Surrogate-model predictions

the CoGe2 (110)/Ba4Ta2O9 (10-10) interface was studied in surrogate r2SCAN+rVV10 (remark: this method failed a lab check: work of separation), where its work of separation equals 0.9 J/m^2.
Within surrogate r2SCAN+rVV10, Pb (111) bonded to SrSnO3 (001) (orthorhombic perovskite type) (remark: this method failed a lab check: a work of adhesion's change between two substrates) is found to have a work of separation of 0.91 J/m^2.
Within surrogate r2SCAN+rVV10, the BaMoO3 (100)/CuTe (001) interface is found to have a work of separation of 1.04 J/m^2.
the W2C (010)/LaZn (110) interface was studied in surrogate r2SCAN+rVV10, where its work of separation equals 3.64 J/m^2.
I4/mcm CuAl2(110) on Cmcm ScGe(001) was studied in surrogate r2SCAN+rVV10, where its work of separation equals 1.89 J/m^2.
Within surrogate r2SCAN+rVV10, the CdCl2 (0001)/BaF2 (111) interface is found to have a work of separation of 0.22 J/m^2.
Within surrogate r2SCAN+rVV10, the NbSe2 (0001)/Nb3Pt (111) interface is found to have a work of separation of 2.43 J/m^2.
the PaAs (100)/BaPdS2 (010) interface was studied in surrogate r2SCAN+rVV10 (remark: this method failed a lab check: work of separation), where its work of separation equals 0.95 J/m^2.